Q: What does ML-r2SCAN+U+rVV10 shifted to the HSE06 gap give for CoZnMgF₆ (P3̄1c)?
A: The estimated onset energy in excess of the band gap Eg is 1.35 eV.

Task: estimate the ML-r2SCAN+rVV10 shifted to the HSE06 gap result for CeAgS₂F (P2₁/m).
Answer: estimated onset energy in excess of the band gap Eg 0.12 eV

Task: estimate the ML-r2SCAN shifted to the HSE06 gap result for TlWSbO6 (Ima2).
Answer: estimated onset energy in excess of the band gap Eg 0.19 eV

Task: estimate the ML-r2SCAN+rVV10 shifted to the HSE06 gap result for GeW2Se5 (P2/m).
Answer: estimated onset energy in excess of the band gap Eg 0.37 eV